Task: estimate the ML-DFT-r2SCAN result for a dilute solid solution of silicon in Ru (No. 194).
Answer: enthalpy of solution from the pure element -0.5 eV

Task: estimate the ML-r2SCAN+rVV10 result for a dilute solid solution of platinum in Bi (No. 166).
Answer: enthalpy of solution from the pure element 0.7 eV